Neural-network predictions (not simulated directly)

Within ML-r²SCAN+rVV10, amorphous Si53Zr47 oxynitride with 39% N (remark: a learned potential made the glass) is found to have a mass per unit volume of 4.13 g/cc. Within ML-r²SCAN+rVV10, amorphous SnO$_{2}$-MgO-In$_{2}$O$_{3}$ (33.3 mol% MgO and 11.1 mol% In$_{2}$O$_{3}$, balance SnO$_{2}$) (remark: a learned potential made the glass) is found to have a mass per unit volume of 5.92 g/cc. amorphous ZrO$_{2}$-Y$_{2}$O$_{3}$-HfO$_{2}$ (19.8 mol% Y$_{2}$O$_{3}$ and 18 mol% HfO$_{2}$, balance ZrO$_{2}$) was studied in ML-r²SCAN+rVV10 (remark: a learned potential made the glass), where its mass per unit volume equals 6.02 g/cc. amorphous La$_{0.53}$Hf$_{0.47}$O$_{x}$N$_{y}$ (N/(N+O) = 0.4) was studied in ML-r²SCAN+rVV10 (remark: a learned potential made the glass), where its mass per unit volume equals 7.69 g/cc.